Estimates, from a fitted model

# ML-estimated static dielectric constant
O6 P2 S1 5.1
Na5SeO4N 6.9
Gd1 O6 P1 Zr1 14.2
Co1 Mn1 Se6 Y2 17.3
Yb4Eu3Ti3Sb3O24 23.7
La2 O6 Ru1 Sr1 21.3
Si3(EuO3)4 11.2
La1 Nb1 O6 Sn1 22.6
Ba2 O7 Sb2 (Cmc2_1, No. 36) 15.9
Ba0.24Sr0.76TiO3 545
tungsten(VI) sulfide 9.6
V3RuO9 11.9
B3 O10 Pr1 Sr4 11.1
Sr4NdB3O10 11.0
O8 Si2 Y2 Zn1 (Pnma, No. 62) 9.8
Zn0.3Mn2.7O4 12.8
Ba2 Mn3 S5 14.8
B2 Ca2 Mg1 O6 (C2/m, No. 12) 9.5
B1 C1 Na1 13.4
H1 La1 O5 W1 14.6
Ba1.92Pr0.04MgFe0.0392Ni0.0008Ge2O7 8.8
K0.8Cs1.2LiPrTb2O6 17.6
SmSbS4 (C2/m) 19.2
Dy3 Ga3 In2 O12 12.0
Gd1 O3 Y1 20.0
Ba1 Bi2 O9 Sb2 (I4/mmm, No. 139) 43.6
In0.9B0.1N 13.5
Gd2 Ni1 O4 22.5
O7 Si1 W1 Zn2 11.1
BaLa2(CuO3)2 30.2
Br1 Er1 H2 O2 10.8
Sr3Mn6ZnC4N12 12.7